ML-r2SCAN+rVV10 gives a bilayer of Hf₅P₂S₄ (remark: this method failed a lab check) a W_sep of 0.39 J/m2.
an ML model of a learned potential predicts that amorphous (SiO₂)₀.₈₁₇(Al₂O₃)₀.₁₃(La₂O₃)₀.₀₅₃ has a ρ_mass of 2.7 g/cc.
ML-DFT-r2SCAN predicts that a film of YB₂ on AlGaSb₂(001) has an interfacial energy per unit area (γ_int) of 0.7 J/m2.
ML-r2SCAN with HSE06 band edges predicts that Pt3Pb on Si(001), with segregated In (remark: this method failed a lab check) has an n-type SBH of 0.7 eV.